Values estimated by a neural network (not simulated directly).

[ML-r²SCAN] Y₂RhPd (Fm3̄m), Pd_Rh + Rh_Pd antisite pair, charge: 0: energy to exchange two nearby atoms = 0.12 eV